In<sub>3</sub>NbO<sub>7</sub> in P-1 by ML-r²SCAN => effective mass of holes 4.3 m_e
KCaHgCl<sub>5</sub> in C2/c by ML-r2SCAN+rVV10 => effective mass of holes 4.4 m_e
La<sub>2</sub>Ag<sub>3</sub>BiS<sub>6</sub> in C2/m by ML-r²SCAN => effective mass of holes 0.53 m_e
KCa<sub>2</sub>W<sub>2</sub>ReO<sub>12</sub> in C2/c by ML-r²SCAN => effective mass of holes 7.1 m_e
SrSnS3 in Pnma by ML-r²SCAN => effective mass of holes 1.03 m_e
ScZnF<sub>7</sub> in P2<sub>1</sub>/c by ML-r2SCAN+U => effective mass of holes 6.7 m_e
Cs<sub>3</sub>Y<sub>3</sub>NpTe<sub>8</sub> in R-3m by ML-r2SCAN+rVV10 => effective mass of holes 1.01 m_e
Sr<sub>3</sub>Ge<sub>3</sub>Mo<sub>2</sub>O<sub>12</sub> in P-42m by ML-r2SCAN+U => effective mass of holes 5.7 m_e
TiCrO(AsO4) in C2 by ML-r2SCAN+U => effective mass of holes 6.3 m_e
Ca<sub>14</sub>H<sub>12</sub>ClNO<sub>3</sub>S in P-1 by ML-r2SCAN+rVV10 => effective mass of holes 5.8 m_e
C<sub>2</sub>H<sub>12</sub>Cl<sub>6</sub>N<sub>6</sub>Sn in C2/c by ML-r2SCAN+rVV10 => effective mass of holes 7.6 m_e
ordered Na<sub>0.6</sub>Li<sub>0.4</sub>InSeS in P3m1 by ML-r2SCAN+rVV10 => effective mass of holes 1.43 m_e